ML-HSE06 gives Se-Sb-As glass (28 at.% Sb and 15 at.% As, balance Se) (remark: a learned potential made the glass) a predicted energy gap excluding band tails of 1.9 eV. ML-r2SCAN+D3 gives amorphous Ge38Si19Te29S14 (remark: a learned potential made the glass) a predicted energy gap excluding band tails of 1.2 eV. ML-HSE06 predicts that amorphous Sb50Ga12Se38 (remark: a learned potential made the glass) has a predicted energy gap excluding band tails of 1.4 eV. ML-HSE06 predicts that Ti-doped SiO<sub>2</sub> glass (12 cation % Ti) (remark: a learned potential made the glass) has a predicted E<sub>g</sub> (with band tails) of 5.4 eV. ML-HSE06 gives lanthanum yttrium silicon oxide glass (La<sub>0.42</sub>Y<sub>0.34</sub>Si<sub>0.24</sub>O<sub>1.62</sub>) (remark: a learned potential made the glass) a predicted E<sub>g</sub> (with band tails) of 5.3 eV. ML-r2SCAN gives amorphous Si53Y47 oxynitride with 32% N (remark: a learned potential made the glass) a predicted E<sub>g</sub> (with band tails) of 3.5 eV. ML-HSE06 predicts that SiLaON glass (25.3 at.% Si, 10.8 at.% La, 58.2 at.% O and 5.8 at.% N) (remark: a learned potential made the glass) has a predicted E<sub>g</sub> (with band tails) of 5.0 eV. ML-HSE06 predicts that As-Se-S-Ga-Si glass (29 at.% Se, 26 at.% S, 8 at.% Ga and 8 at.% Si, balance As) (remark: a learned potential made the glass) has a predicted energy gap excluding band tails of 2.3 eV. ML-HSE06 gives amorphous Sb94Y6 oxide (remark: a learned potential made the glass) a predicted E<sub>g</sub> (with band tails) of 3.5 eV. ML-HSE06 predicts that Se-Mg-Ge glass (11 at.% Mg and 6 at.% Ge, balance Se) (remark: a learned potential made the glass) has a predicted energy gap excluding band tails of 2.2 eV. ML-HSE06 gives SiYON glass (33.2 at.% Si, 5 at.% Y, 37.7 at.% O and 24.1 at.% N) (remark: a learned potential made the glass) a predicted E<sub>g</sub> (with band tails) of 4.5 eV. ML-r2SCAN predicts that amorphous Sb97Sr3 oxide (remark: a learned potential made the glass) has a predicted E<sub>g</sub> (with band tails) of 2.3 eV. ML-r2SCAN predicts that aluminum scandium titanium silicon oxide glass (Al<sub>0.58</sub>Sc<sub>0.33</sub>Ti<sub>0.05</sub>Si<sub>0.04</sub>O<sub>1.545</sub>) (remark: a learned potential made the glass) has a predicted E<sub>g</sub> (with band tails) of 3.5 eV. ML-HSE06 predicts that S-Te-Ge-Si glass (31 at.% Te, 10 at.% Ge and 7 at.% Si, balance S) (remark: a learned potential made the glass) has a predicted energy gap excluding band tails of 2.0 eV. ML-HSE06 gives Ge-Se-Te-Si glass (29 at.% Se, 27 at.% Te and 9 at.% Si, balance Ge) (remark: a learned potential made the glass) a predicted energy gap excluding band tails of 1.6 eV. ML-r2SCAN+D3 gives amorphous As23S77 (remark: a learned potential made the glass) a predicted energy gap excluding band tails of 2.2 eV.